# ML estimates for known or invented materials (not first-principles results)

At the ML-r²SCAN level, non-crystalline Fe-Co-Zr (40 at.% Co and 12 at.% Zr, balance Fe) (remark: a learned potential made the glass) shows a formation energy of 0.02 eV per atom.
At the ML-r²SCAN level, a neutral Sb vacancy in Li4Ta3SbO12 (R3) (Sb-rich) shows a formation energy E_f of 11.07 eV.
At the ML-r²SCAN with hybrid band edges level, a film of Lu0.6Nb0.4O1.9 on GaAs (remark: a learned potential made the glass; this method failed a lab check) shows a conduction band offset of Lu0.6Nb0.4O1.9 with respect to GaAs of 1.29 eV.
At the ML-r²SCAN level, the interface between largely disordered Ca3Ba and ZrO2, with 7 interfacial O atoms per nm² (remark: a learned potential made the glass; this method failed a lab check) shows an effective workfunction Φ_eff of 3.48 eV.
At the ML-r²SCAN with hybrid band edges level, a film of Hf0.8Al0.2O1.38N0.35 on GaN (remark: a learned potential made the glass; this method failed a lab check) shows a conduction band offset of Hf0.8Al0.2O1.38N0.35 with respect to GaN of 1.45 eV.
According to ML-r²SCAN+U+rVV10, F2 O1 Zn1 (C2/m, no. 12) (remark: without LO-TO splitting) has a highest phonon wavenumber at q = 0 (without LO–TO splitting) of 1632 cm^-1.
According to ML-r²SCAN+D3, amorphous As40Se60 (remark: a learned potential made the glass) has a formation energy of -0.02 eV per atom.
According to ML-DD-RSH-CAM, an O vacancy in Ag3 Hf1 In1 O5 (P-31m, no. 162) (remark: further charges may be stable) has a (+/0) defect level above the top of the valence band of 1.93 eV.
At the ML-HSE level, Ca5 Mo2 O12 Zn1 (R3, no. 146) shows a static dielectric constant κ of 22.3.
According to ML-r²SCAN, As1 C2 Sc1 Th2 (P6_3/mmc, no. 194) has a predicted energy gap of 0.00 eV.
At the ML-r²SCAN level, Ag1 Au3 Ca2 Mg4 Zn8 (R-3, no. 148) shows a Drude plasma energy ħΩ_p of 4.69 eV.
According to ML-r²SCAN+rVV10 with HSE06 band edges, Pnnm NiSb2(101) on R-3m NaScO2(10-14) (remark: this method failed a lab check) has a ΦBn of 3.33 eV.
At the ML-HSE level, Al1 Bi1 O6 Te1 (P-6c2, no. 188) shows a high-frequency dielectric constant of 4.20.
According to ML-r²SCAN, Li4HgTeO6 (C2) has a heat of formation of -1.62 eV per atom.
At the ML-r²SCAN level, La2 N3 Sc1 (C2/c, no. 15) shows a static dielectric constant κ of 44.2.
According to ML-HSE, a (0001)-oriented Cr1 F6 Mn1 surface (R-3, no. 148) (from the bulk band edges) has a valence band maximum below the vacuum level of 9.89 eV.
According to ML-HSE, a substitutional vanadium impurity at the In site in indium mononitride (P6_3mc, no. 186) (remark: further charges may be stable) has a (+/0) defect level above the top of the valence band of 0.69 eV.
According to ML-r²SCAN, Ga2 Ge2 O7 (P2_1/c, no. 14) has an effective mass of a hole (m*h) of 4.1 mₑ.
At the ML-r²SCAN level, a (20-1)-oriented Cl4 F2 K2 Zr1 surface (C2/m, no. 12) shows a surface energy per unit area of 0.11 J m⁻².
According to ML-r²SCAN+rVV10, C10H12N2O6SZn (C2/c, no. 15) has a conduction-band effective mass of 6.4 mₑ.
At the ML-r²SCAN+rVV10 with HSE06 band edges level, Pd(111) in contact with NaCl(110) shows a ΦBn of 3.08 eV.
At the ML-r²SCAN+rVV10 level, Te-S-In-Bi glass (25 at.% S, 22 at.% In and 14 at.% Bi, balance Te) (remark: a learned potential made the glass) shows a mass density (ρ) of 5.55 g cm⁻³.
At the ML-r²SCAN with HSE06 band edges level, a Tb contact on 4H-SiC(000-1) (remark: this method failed a lab check; 4f levels left out) shows a ΦBn of 2.23 eV.
At the ML model of a learned potential level, Si26Al5.9Y5.2O51.6N11.3 glass shows a mass density (ρ) of 2.91 g cm⁻³.